Rough figures, taken from calculations and perturbed at random

{"formula": "monoclinic HfO2", "case": "complex of N on the O site and Y on the Hf site", "xc": "approximate HSE06", "remark": "the host may rearrange around N_O–Y_Hf(+5); N_O–Y_Hf(+5) may not be converged", "thermodynamic +5/+4 level above the valence band [eV]": 0.64}